Output of a DFT surrogate for real and hypothetical materials

Q: What does ML-r2SCAN give for Sn5Sb (tin antimonide) (space group P6/mmm, No. 191)?
A: The elastic constant (C13) is 34 GPa.